Mn5NCl3OF3 in P-1
functional: ML-r²SCAN+U
incompressibility: 54 GPa

In2Ga3O7 in R-3m
functional: ML-DFT-r2SCAN
incompressibility: 156 GPa